ML estimates for materials that may not exist

ML-r2SCAN on a learned potential's paths predicts that oxygen diffusing interstitially in C8H5NO3 (P2_1/c, monoclinic) (path: the easiest) has an E_mig of 0.76 eV.
ML-r2SCAN+rVV10 gives LaPr2Tl3Sn4Te8 (P4/nbm) an average LTC at 300 K excluding isotope scattering, from r2SCAN Boltzmann transport calculations of 0.61 W/(m K).
ML-PBE0 gives NpTl5B2F17 (P-1, triclinic) an εs of 11.0.
ML-r2SCAN+rVV10 gives Sc4CoPd3 (Im-3m, cubic) a shear modulus G of 49.0 GPa.
ML-r2SCAN+rVV10 gives amorphous Nb51Al37Zr12 oxide (remark: a learned potential made the glass) a volumetric mass density of 4.26 g/cc.
ML-DFT-r2SCAN gives ErPt2 (Fd-3m) an intraband plasma frequency of 3.89 eV.
ML-DFT-r2SCAN predicts that Ba2Mg5Ti5 (Pmmm, orthorhombic) has an E_form of 0.15 eV/atom.
an ML model of a learned potential predicts that amorphous Al24.9Si6.6Ta5.1O63.4 has a volumetric mass density of 3.66 g/cc.
ML-DFT-r2SCAN gives ScGa4SbPd8 (P6/mmm, hexagonal) a B0 of 142 GPa.
ML-r2SCAN+rVV10 predicts that TiC (100) (Fm-3m) on MgSb2O6 (001) (P4_2/mnm), coincidence cell 2 (remark: this method failed a lab check) has a work of separation W_sep of 2.17 J/m².
ML-DFT-r2SCAN gives Li2CuAlO4 (R-3) a shear modulus G of 85 GPa.
ML-r2SCAN+rVV10 gives a neutral Mg vacancy in Rb2Mg3Te4 (Ibam) (Mg-rich) a ΔEf of 3.84 eV.